Approximate values: calculated results with some random noise added.

Our approximate HSE06 hybrid DFT estimate of the metastable (0/-) level's depth below the conduction band minimum for the Au–Si complex (Au_{Si}–Si_{i}) in diamond cubic silicon (remark: Au_Si–Si_i(0) has rearranged away from the named sites) is about 0.92 eV.
Applied to the interface of AlAs on GaAs(001), approximate r2SCAN meta-GGA gives the conduction band lineup (AlAs measured from GaAs) as about 0.25 eV.
Our approximate HSE06 hybrid DFT estimate of the migration barrier for 3D percolation for Co migration by the interstitial mechanism in Sc2O3 (Ia-3, bixbyite, charge +3) (remark: r2SCAN's barrier changed by -0.30 eV from the smaller supercell to the larger, so it may not be converged in the cell's size; At the highest saddle the closed shell isn't the lowest electronic state; If the spin changes on the way, to 2 unpaired electrons, the barrier in r2SCAN in the smaller cell could be as low as 2.16 eV; If the spin changes on the way, to 4 unpaired electrons, the barrier in r2SCAN could be as low as 2.07 eV; If the spin changes on the way, to 4 unpaired electrons, the barrier in HSE06 could be as low as 1.94 eV) is about 3.4 eV.
Result for the In–vacancy pair moving on the C sublattice in diamond-cubic carbon (No. 227, 1+ charge state) (remark: At the highest saddle the closed shell isn't the lowest electronic state), approximate HSE06 hybrid DFT level, migration barrier for 3D percolation: about 10.78 eV.
For reference, the approximate r²SCAN+rVV10 with HSE06 band edges valence band lineup (bottom layer measured from the top layer) for an In2Se3-tet/PbI2 heterobilayer (remark: this method failed a lab check: barrier for holes) is -1.0 eV.
What does approximate r2SCAN meta-GGA give for the energy to transfer the dopant from the In0.25Ga0.75N interior to the interface of P substituting for N at the In0.25Ga0.75N/GaN(0001) heterointerface (2.85 × 10¹⁴ atoms per square centimeter)? about -0.2 eV.
At the approximate r²SCAN+rVV10 with HSE06 band edges level, the valence band lineup (film measured from the substrate) for hexagonal CaP(10-10) deposited on zircon-type HfSiO4(101) is 4.03 eV.
Property: lowest calculated energy vs. the NN pair (charge -2, separation 3.85 Å); system: the Al–Al complex (Al_{Si}–Al_{Si}) in diamond cubic silicon (No. 227); approximate r2SCAN meta-GGA value: about -0.4 eV.
We consider Fm-3m Al(110) on F-43m GaN(110) (remark: this method failed a lab check: work of separation), for which the approximate r²SCAN+rVV10 ideal work of separation is about 2.41 J/m^2.
At the approximate HSE06 + SOC level, the conduction band lineup (second layer measured from the first layer) for the AlAs1−xPx (x = 0.4375)–In0.0625Al0.5625Ga0.375As0.75P0.25 heterointerface on a (001) GaP0.9375Sb0.0625 substrate is 0.3 eV.
Using approximate r2SCAN meta-GGA, we find that the dopant segregation energy (interface minus Si bulk) for phosphorus occupying Ge or Si lattice sites at the interface of germanium on (001)-oriented silicon (1.69 × 10¹⁴ atoms per square centimeter) is 0.01 eV.
In this work, the (0/-) level's depth below the conduction band minimum for the Hf–vacancy complex (Hf_{Al}–Va_{La}) in rhombohedral perovskite lanthanum aluminate (remark: the host may rearrange around Hf_Al–v_La(0)) at the approximate HSE06 hybrid DFT level is about 5.04 eV.
Note that the approximate r2SCAN meta-GGA (3+/+) level relative to the valence band maximum for the F–Ge complex (F_{N}–Ge_{Ga}) in α-gallium nitride is 0.99 eV.
Within approximate r²SCAN (VASP, unrelaxed), the energy of segregation from the bulk for P for Si in plane 3 (site 1, with 2 Ge and 2 Si as neighbours) at a contact of amorphous Ti0.50(Si,Ge)0.50 on Si0.5Ge0.5, sample 1 comes to about -0.37 eV.
[approximate HSE06 hybrid DFT] The (2+/+) level relative to the valence band maximum for the Hf–vacancy complex (Hf_{Al}–Va_{Al}) in wurtzite aluminum nitride is -0.05 eV.
In the approximate r2SCAN meta-GGA description of the Mg–Si complex (Mg_{Hf}–Si_{Hf}) in hafnium oxide (No. 29) (remark: the host may rearrange around Mg_Hf–Si_Hf(0)), the metastable (0/-) level relative to the valence band maximum is about 1.12 eV.
In this work, the conduction band lineup (top layer measured from the bottom layer) for an In2Se3-oct/PtTe2 heterobilayer (remark: unreliable, as it has next to no gap) at the approximate r²SCAN+rVV10 with HSE06 band edges level is -0.87 eV.
Question: For N migration by the interstitial mechanism in LiTaO3 (R3c, rhombohedral, charge +3), what is the upper limit of the migration energy for three-dimensional diffusion in approximate r2SCAN meta-GGA? Answer: about 1.06 eV.
